## PtZn₂Se₃ (Cc)
ML-r2SCAN+rVV10 results
spin-orbit-corrected cohesive energy E_coh: 3.29 eV atom⁻¹

## Y4GaAuO (P4/mmm)
ML-r²SCAN results
spin-orbit-corrected cohesive energy E_coh: 5.03 eV atom⁻¹

## CoNb₈ (I4/mmm)
ML-r²SCAN results
spin-orbit-corrected cohesive energy E_coh: 6.15 eV atom⁻¹

## Pd₂Eu (P1̄)
ML-r²SCAN results
spin-orbit-corrected cohesive energy E_coh: 4.19 eV atom⁻¹

## Sn₁₂LaCa₃ (P4/mmm)
ML-r²SCAN results
spin-orbit-corrected cohesive energy E_coh: 3.32 eV atom⁻¹

## SnNiTi₂S₄ (P2₁/c)
ML-r2SCAN+rVV10 results
spin-orbit-corrected cohesive energy E_coh: 4.84 eV atom⁻¹

## MgZnAu₂Ba (I4̄m2)
ML-r²SCAN results
spin-orbit-corrected cohesive energy E_coh: 3.08 eV atom⁻¹

## Ba3CaBi4 (P4/mmm)
ML-r²SCAN results
spin-orbit-corrected cohesive energy E_coh: 2.94 eV atom⁻¹